Learned estimates of DFT results for real and hypothetical materials

monoclinic Np₂MgBa₃O₉ in No. 5 / ML-HSE / site magnetic moment (max.) 1.85 Bohr magnetons
LiLa3SiSe7 in P63 / ML-r²SCAN with spin–orbit coupling / spin splitting of the valence band 12.82 meV
tetragonal Ag₂PtMg₃ in No. 123 / ML-r²SCAN / interband contribution to ε_2 at 2 eV 10.0
CaHgP2O7 in P-1 / ML-r²SCAN / formation enthalpy with spin-orbit coupling -2.35 eV/atom
monoclinic NiZn₂F₆ in No. 12 / ML-r²SCAN+U / largest on-site spin moment (sphere-integrated) 1.76 Bohr magnetons
monoclinic Ti₂Pd₈As in No. 12 / ML-r²SCAN / ε_2 at 633 nm 26.4
cubic HfCuF₆(100) slab in No. 225 / ML-r²SCAN+U / predicted E_gap at the surface 0.80 eV
orthorhombic ZnSrBaSe₃ in No. 62, at a temperature of 300 K / ML-r²SCAN+rVV10 / percent 4-phonon contribution to τ⁻¹ of heat-carrying phonons 7.2
cubic HgBeMg₆Te₈ in No. 215 / ML-HSE / electronic polarizability 70 Å³ per formula unit
orthorhombic V₂Cr₂CoLiO₈ in No. 20 / ML-r²SCAN+U / μ_0M 0.090 T
triclinic C₁₃H₁₇BO₃(1-12) slab in No. 2 / ML-r²SCAN / predicted E_gap at the surface 3.48 eV
amorphous In47Ge30Hf17Fe6 oxide / ML-r²SCAN+rVV10 (remark: a learned potential made the glass) / average cation CN 5.40